Estimates for ideal, clean interfaces

With ML-r²SCAN+rVV10, we obtain for Pm-3m HoMg(100) on Fm-3m PrH2(111) a work of separation W_sep of 1.55 J/m2.
With ML-r²SCAN+rVV10, we obtain for the RuSb2(101) [Pnnm]/Ba2ZrS4(001) [I4/mmm] interface a work of separation W_sep of 0.89 J/m2.
With ML-r²SCAN+rVV10, we obtain for the Cu3Ge(100) [Pmmn]/PdSi(011) [Pnma] interface a work of separation W_sep of 2.18 J/m2.
With ML-r²SCAN+rVV10, we obtain for the MoB2(10-11) [R-3m]/FeNi(001) [P4/mmm] interface a work of separation W_sep of 5.49 J/m2.
With ML-r²SCAN+rVV10, we obtain for the Na(110) [Im-3m]/Ba2ZnAs2(010) [Ibam] interface (remark: this method failed a lab check: work of separation) a work of separation W_sep of 0.35 J/m2.
With ML-r²SCAN+rVV10, we obtain for the Zr2Se(100) [Pnnm]/ScSi(010) [Cmcm] interface a work of separation W_sep of 1.64 J/m2.
With ML-r²SCAN+rVV10, we obtain for the NiAl(110) [Pm-3m]/IrO2(110) [P42/mnm] interface a work of separation W_sep of 3.1 J/m2.
With ML-r²SCAN+rVV10, we obtain for the Ti9Se2(010) [Pbam]/Ca(100) [Fm-3m] interface a work of separation W_sep of 1.52 J/m2.
Calculations on the MnPt(110) [P4/mmm]/NaAlF4(010) [Cmcm] interface with ML-r²SCAN+rVV10 (remark: this method failed a lab check: work of separation) yield a work of separation W_sep of 0.4 J/m2.
With ML-r²SCAN+rVV10, we obtain for the MgSiAs2(100) [I-42d]/Rb2Te(111) [Fm-3m] interface a work of separation W_sep of 0.7 J/m2.
Calculations on the ZrSiS(001) [P4/nmm]/LaRu2(110) [Fd-3m] interface with ML-r²SCAN+rVV10 yield a work of separation W_sep of 1.99 J/m2.
With ML-r²SCAN+rVV10, we obtain for the RbTmS2(10-14) [R-3m]/AgGaTe2(110) [I-42d] interface a work of separation W_sep of 0.51 J/m2.
With ML-r²SCAN+rVV10, we obtain for R-3m PdCoO2(0001) on P-3m1 Co2AlSi2(0001) a work of separation W_sep of 5.05 J/m2.
Calculations on Ca(001)/ZrSi(210) with ML-r²SCAN+rVV10 (remark: this method has passed no lab check, and failed one on pairs that react) yield a work of separation W_sep of 1.69 J/m2.
Calculations on the YIr2(111) [Fd-3m]/HfS2(0001) [P-3m1] interface with ML-r²SCAN+rVV10 (remark: this method failed a lab check: work of separation) yield a work of separation W_sep of 1.86 J/m2.
Calculations on the C(100) [Fd-3m]/AlN(10-10) [P63mc] interface with ML-r²SCAN+rVV10 yield a work of separation W_sep of 3.08 J/m2.